Machine-learning estimates, not calculations

{"formula": "ferroelectric orthorhombic HfO₂", "case": "Crᵢ–Nb_{Hf} center", "xc": "ML-estimated HSE", "remark": "shallow levels aren't counted", "(3−/4−) CTL above the VBM [eV]": 5.78}
{"formula": "GaN", "case": "Hᵢ–Zr_{Ga} center", "xc": "ML-HSE", "remark": "shallow levels aren't counted", "(2+/0) CTL above the VBM [eV]": 2.1}
{"formula": "AlN", "case": "C_{N}–Al_{N} center", "xc": "surrogate HSE", "remark": "shallow levels aren't counted", "(4+/3+) CTL above the VBM [eV]": 0.29}
{"formula": "low quartz (SiO₂)", "case": "Be_{Si}–As_{Si} center", "xc": "surrogate HSE", "remark": "shallow levels aren't counted", "(0/−) CTL above the VBM [eV]": 2}
{"formula": "4H-SiC", "sg": "P63mc", "case": "Au on Si's site next to B on C's site", "xc": "ML-predicted HSE", "remark": "shallow levels aren't counted", "(−/2−) CTL above the VBM [eV]": 1.69}